Rough figures, taken from calculations and perturbed at random.

For C substituting for Ge or Si at the Si0.5Ge0.5/Si(111) heterointerface (1.95×10¹⁴ per cm²) (remark: the alloy is an ordered stand-in), approximate r2SCAN gives the E(impurity in Si0.5Ge0.5) − E(impurity in Si) as 0.11 eV.
Checked the approximate r2SCAN upper bound on the 3D migration barrier for diffusion of interstitial gold in rutile tin(IV) oxide (+1 charge state) and got 0.95 eV.
The table lists the approximate r2SCAN interfacial segregation energy relative to bulk In0.25Ga0.75As for Te in place of As at the interface of In0.25Ga0.75As on GaAs(001) (0.78×10¹⁴ per cm²) as about 0.1 eV.
For B in place of Al or Ga at the interface of Al0.25Ga0.75As on GaAs(001) (1.56×10¹⁴ per cm²), the approximate HSE06 dopant energy in bulk Al0.25Ga0.75As relative to bulk GaAs is about 0.05 eV.
Modelling a pair made of a substitutional carbon impurity at the nitrogen site and a substitutional carbon impurity at the nitrogen site in beta-trisilicon tetranitride with approximate HSE06, one finds that the pair binding energy (neutral defects, positive = bound) is 2.26 eV.
In the case of diffusion of interstitial manganese in ordered zinc blende SiGe (+1 charge state, unpaired electrons: 4), the migration barrier in all three dimensions from approximate r2SCAN is about 0.20 eV.
